Surrogate-model predictions

orthorhombic Co2Si(001)/cubic K2SnCl6(110) stack by ML-estimated r2SCAN+rVV10 (remark: this method failed a lab check: work of separation) -> work per unit area to separate the interface into two free surfaces 1 J/m^2
Pm-3m FeNi3(100) on Pm-3m TbZn(100) by ML-estimated r2SCAN+rVV10 -> work per unit area to separate the interface into two free surfaces 4.4 J/m^2
fcc Al(111)/hexagonal MnAs(10-11) stack by ML-estimated r2SCAN+rVV10 -> work per unit area to separate the interface into two free surfaces 1.8 J/m^2
P63/mmc Ti(10-10) on Fm-3m Li3Sb(100) by ML-estimated r2SCAN+rVV10 (remark: this method failed a lab check: work of separation) -> work per unit area to separate the interface into two free surfaces 1.9 J/m^2
rock-salt ThSe(100)/tetragonal Sr2Nb5O9(001) stack by ML-estimated r2SCAN+rVV10 -> work per unit area to separate the interface into two free surfaces 2 J/m^2
fcc Ac(110)/cubic Ge(111) stack by ML-estimated r2SCAN+rVV10 (remark: this method failed a lab check: work of separation) -> work per unit area to separate the interface into two free surfaces 2.1 J/m^2
P41212 SiO2(001) on R-3m BaNiF6(10-10) by ML-estimated r2SCAN+rVV10 -> work per unit area to separate the interface into two free surfaces 1.5 J/m^2
Pnnm NiSb2(010) on Cmcm ZrSi2(010) by ML-estimated r2SCAN+rVV10 -> work per unit area to separate the interface into two free surfaces 2.1 J/m^2
hexagonal Mg(0001)/PbFCl-type LaSF(001) stack by ML-estimated r2SCAN+rVV10 (remark: this method failed a lab check: work of separation) -> work per unit area to separate the interface into two free surfaces 0.6 J/m^2
hexagonal PtSb(10-10)/monoclinic Nb2Se(100) stack by ML-estimated r2SCAN+rVV10 -> work per unit area to separate the interface into two free surfaces 1.4 J/m^2
cubic HfRu(100)/X1-La2SiO5(010) stack by ML-estimated r2SCAN+rVV10 (remark: this method failed a lab check: work of separation) -> work per unit area to separate the interface into two free surfaces 1.5 J/m^2
α-GaGeTe(0001)/TiO2(101) [I41/amd] stack by ML-estimated r2SCAN+rVV10 -> work per unit area to separate the interface into two free surfaces 0.3 J/m^2
cubic FeRh(110)/rhombohedral ZnPtF6(12-32) stack by ML-estimated r2SCAN+rVV10 (remark: this method failed a lab check: work of separation) -> work per unit area to separate the interface into two free surfaces 2.6 J/m^2
A15 Nb3Au(110)/pyrochlore Bi2Ru2O7(110) stack by ML-estimated r2SCAN+rVV10 -> work per unit area to separate the interface into two free surfaces 4.9 J/m^2
α-Ga(001)/hexagonal AcCl3(10-10) stack by ML-estimated r2SCAN+rVV10 (remark: this method failed a lab check: work of separation) -> work per unit area to separate the interface into two free surfaces 0.3 J/m^2
cubic LaZn(110)/hexagonal YB2(10-10) stack by ML-estimated r2SCAN+rVV10 -> work per unit area to separate the interface into two free surfaces 3.8 J/m^2
orthorhombic TlF3(101)/cubic Si(111) stack by ML-estimated r2SCAN+rVV10 -> work per unit area to separate the interface into two free surfaces 3.6 J/m^2
tetragonal ZrSiS(001)/cubic La(110) stack by ML-estimated r2SCAN+rVV10 -> work per unit area to separate the interface into two free surfaces 1.8 J/m^2
orthorhombic SrNbO3(010)/orthorhombic YSi(111) stack by ML-estimated r2SCAN+rVV10 -> work per unit area to separate the interface into two free surfaces 1.8 J/m^2
hexagonal NiAs(10-10)/rhombohedral CuRhO2(10-11) stack by ML-estimated r2SCAN+rVV10 (remark: this method failed a lab check: work of separation) -> work per unit area to separate the interface into two free surfaces 1.6 J/m^2
Ti-terminated PbTiO3(100)–Pt3Sn(111) interface by ML-estimated r2SCAN+rVV10 (remark: this method failed a lab check: a work of adhesion's change between two substrates) -> reversible work per unit area to separate the interface into two free surfaces 1.1 J/m^2
P21/c Co2Al9(001) on P4/nmm AgLaOS(102) by ML-estimated r2SCAN+rVV10 (remark: this method failed a lab check: work of separation) -> work per unit area to separate the interface into two free surfaces 1.6 J/m^2
hexagonal TiB2(0001)/β-Mo2N(001) stack by ML-estimated r2SCAN+rVV10 -> work per unit area to separate the interface into two free surfaces 5 J/m^2
cubic AuZn(110)/cubic Li2AgSb(110) stack by ML-estimated r2SCAN+rVV10 (remark: this method failed a lab check: work of separation) -> work per unit area to separate the interface into two free surfaces 1.7 J/m^2
B-terminated AlB2(0001)–Ni(111) interface by ML-estimated r2SCAN+rVV10 (remark: this method has passed no lab check, and failed one on pairs that react) -> reversible work per unit area to separate the interface into two free surfaces 4.3 J/m^2
cubic LaNi2(111)/bcc Mo(110) stack by ML-estimated r2SCAN+rVV10 -> work per unit area to separate the interface into two free surfaces 3 J/m^2
tetragonal Mo3B2(201)/cubic ZnGa2O4(110) stack by ML-estimated r2SCAN+rVV10 (remark: this method failed a lab check: work of separation) -> work per unit area to separate the interface into two free surfaces 2.2 J/m^2
L21 Co2FeAl(111)/AlB2-type YSi2(11-20) stack by ML-estimated r2SCAN+rVV10 -> work per unit area to separate the interface into two free surfaces 4.1 J/m^2
P6/mmm ZrB2(10-11) on Pm-3m TiRe(111) by ML-estimated r2SCAN+rVV10 -> work per unit area to separate the interface into two free surfaces 4.8 J/m^2
P63/mmc Ho(10-10) on Fm-3m Al(110) by ML-estimated r2SCAN+rVV10 -> work per unit area to separate the interface into two free surfaces 2.7 J/m^2
Fd-3m YIr2(111) on Immm Na2PtO2(011) by ML-estimated r2SCAN+rVV10 (remark: this method failed a lab check: work of separation) -> work per unit area to separate the interface into two free surfaces 1.4 J/m^2
fcc Th(100)/hexagonal InN(10-10) stack by ML-estimated r2SCAN+rVV10 (remark: this method failed a lab check: work of separation) -> work per unit area to separate the interface into two free surfaces 2.9 J/m^2